crystal; space group; theory; remark; result
a-Ge0.9Hf0.1O2/1L MoS2 gate stack; -; ML-r2SCAN with hybrid band edges; "a learned potential made the glass; this method failed a lab check"; electron injection barrier 0.90 eV
Ag(111) on NbO(110); -; ML-r2SCAN+rVV10; this method failed a lab check; work of separation W_sep 2.08 J/m2
CuZn(110) on LaInO3(001); -; ML-r2SCAN+rVV10 with HSE06 band edges; -; electron injection barrier 1.60 eV
orthorhombic Ga3Co5Ca2; Ibam; ML-DFT (r2SCAN); -; estimated VBM–CBM gap 0.00 eV